A fitted model's guesses (not first-principles results):

At the ML-DFT (r2SCAN) level, Rh₂Cu₂ZnAl (space group #65) shows an Im ε_inter at ħω = 1 eV of 30.1.
According to ML-DFT (r2SCAN), Hf3MgN (space group Immm) has an Im ε_inter at ħω = 1 eV of 28.2.